Estimates, from a fitted model

The accepted ML-estimated volume per atom of Ba2B5H2ClO10 is 12.23 Å³.
The ML-estimated ΔH_f of Br7Hf3 lies near -1.53 eV/atom.
Thanks — so Pr2Ni7As4 has an ML-estimated thermal conductivity κ of 6.1 W/m·K, right?
Bi1.7Sb0.3Te3 has an ML-estimated bulk modulus of approximately 35 GPa.
Quick answer: Sr3Mg2PtPb3O13 has a room-temperature ML-estimated forbidden gap of 1.7 eV.
In Zr1.66Nb0.34AlC the ML-estimated Debye θ is 554 kelvin at room temperature.
For SrHf(SmO3)2, the room-temperature ML-estimated optical refractive index is 2.04.
We note that Pr3Ag4Bi4 has an ML-estimated bulk modulus B of 63 GPa.
So the ML-estimated room-temperature thermal conductivity of HfFeBiTe6 is 1.13 W/(m K).
The ML-estimated C_12 exhibited by ScI3 is 7.6 GPa.
The ML-estimated θ_D of CrZrTe3 is 203 K at ambient temperature.
We study La2Au, whose ML-estimated mean atomic volume is 30.2 Å³.
LiBiSe2 is characterized by an ML-estimated band gap of 0.31 eV.
Note that the room-temperature ML-estimated electron effective mass of BaSrGa4O8 (space group Imm2) is 0.40 m₀.
The ML-estimated direct bandgap associated with GeH4N2 (I41/acd) is 3.72 electron volts.
Typical ML-estimated compression modulus of In4Ti3O12: 225 GPa